Within ML-r2SCAN+rVV10, indium-antimony-tellurium glass (8 at.% In, 49 at.% Sb and 43 at.% Te) (remark: a learned potential made the glass) is found to have a mass density (ρ) of 6.0 g cm⁻³. glassy iron-cobalt-boron-carbon (55 at.% Fe, 25 at.% Co, 15 at.% B and 5 at.% C) was studied in ML-r2SCAN (remark: a learned potential made the glass), where its mass density (ρ) equals 7.7 g cm⁻³. Within ML-r2SCAN+rVV10, indium-tungsten-selenium glass (18 at.% In, 10 at.% W and 72 at.% Se) (remark: a learned potential made the glass) is found to have a mass density (ρ) of 5.4 g cm⁻³. amorphous Fe66B21W13 was studied in ML-r2SCAN (remark: a learned potential made the glass), where its mass density (ρ) equals 9.5 g cm⁻³.